Estimates, from a fitted model

Columns: ML-estimated shear modulus [GPa]; ML-estimated bulk modulus K [GPa]; ML-estimated total thermal conductivity [W/(m K)]; ML-estimated highest phonon frequency [cm-1]
Se0.06Mg1.94Si0.49Sn0.5Bi0.01 (#225): 38.1 48.2 2.9 281
Ca2ZrGeO6 (#225): 99 177 4.6 805
Si0.85Al0.15C1.017B0.015: 167 209 79 925
NaInS0.78Se1.22 (#166): 25.4 44.7 1.4 258
Re2Sb2SO11: 22.5 36.9 2.8 1079
TiSi0.679C0.291: 119 163 26 605
ZrCoW: 67 196 16 300
Ge3B: 56 90 29 601
RhB5.76Si0.24: 136 223 21 1035
GdZn3: 37.4 71 18 197
Sc2InFe0.02Co0.98: 41.6 88 23 254
Fe2Ti2O7: 81 197 5.8 748
ZnGa4TlO8: 43.3 130 3.7 783
Ba2Ca2Hf3Si3C2: 44.2 65 2.2 561
LaVIn3MoAu2: 41.9 104 5.7 236
SiC1.017Se0.0045B0.0105: 182 210 170 893